# Properties predicted by machine learning for known or invented materials (not simulated directly)

Formula, Symmetry, Method, vib. free energy (600 K) [meV atom⁻¹]
NaScO₂, "I4₁/amd, No. 141", ML-DFT-r2SCAN, -46
ScMoO₄Br, "C2/m, No. 12", ML-DFT-r2SCAN, -80
VBi3Te4Pd2Se6, C2/m, ML-r2SCAN+rVV10, -219
CdLuSN, "Pca2₁, No. 29", ML-DFT-r2SCAN, -126
B₃VO₇, "P2₁, No. 4", ML-r2SCAN+U, 37
CaPb₂O₃, "Pnma, No. 62", ML-DFT-r2SCAN, -120
Y₁₅CoO₁₆(O₂)₈, "Cm, No. 8", ML-DFT-r2SCAN, -48
La₃Ga₅CO₁₄, "P321, No. 150", ML-DFT-r2SCAN, -45
MnSnGe, "P4/nmm, No. 129", ML-DFT-r2SCAN, -187
Fr2Ca2Te6S, I-4, ML-DFT-r2SCAN, -264
BiAsPd₂, "Pmn2₁, No. 31", ML-DFT-r2SCAN, -220
ordered CdTe₀.₇₅Se₀.₂₅, "P-43m, No. 215", ML-r2SCAN+rVV10, -241
Th₂Cr₂SnPtO₁₂, "C2/m, No. 12", ML-r2SCAN+U, -44
Ta₁₀Nb₈N₇, "R3m, No. 160", ML-DFT-r2SCAN, -95
Gd₃RuO₇, "P2₁/m, No. 11", ML-DFT-r2SCAN, -69
Mg2Al2O5, Amm2, ML-DFT-r2SCAN, 6
CaTi2S4, Fdd2, ML-DFT-r2SCAN, -110
SrMg₂Si₂NiGe₂O₁₂, "C2, No. 5", ML-r2SCAN+U, -16
LuB₃O₆, "C2/c, No. 15", ML-DFT-r2SCAN, 34
Ta₄Ni₂O, "Fd-3m, No. 227", ML-DFT-r2SCAN, -130
Ba₂CaF₆, "Immm, No. 71", ML-DFT-r2SCAN, -129
BiSb₃Te₆, "R-3m, No. 166", ML-r2SCAN+rVV10, -259
Li₃In₄Co₂₆, "Cmcm, No. 63", ML-DFT-r2SCAN, -135
Tl₄ZnSb₄P₂, "C2/c, No. 15", ML-r2SCAN+rVV10, -250